Crystal & Theory & Remark & Estimated Tauc bandgap E$_{g}$ [eV] \\
\hline
non-crystalline TiZnO$_{x}$ (Ti:Zn = 91:9) & ML-r²SCAN with HSE06's shift & a learned potential made the glass; this method failed a lab check & 4.00 \\
non-crystalline Ge–Si–P–Se (25 at.% Ge, 9 at.% Si, 2 at.% P and 64 at.% Se) & ML-r²SCAN with HSE06's shift & a learned potential made the glass; this method failed a lab check & 1.56 \\
non-crystalline Hf–Ti–Sb–Se (47 at.% Hf, 2 at.% Ti, 7 at.% Sb and 44 at.% Se) & ML-r²SCAN with HSE06's shift & a learned potential made the glass; this method failed a lab check & 2.34 \\
non-crystalline SiHfZnO$_{x}$ (Si:Hf:Zn = 34:33:33) & ML-r²SCAN with HSE06's shift & a learned potential made the glass; this method failed a lab check & 5.09 \\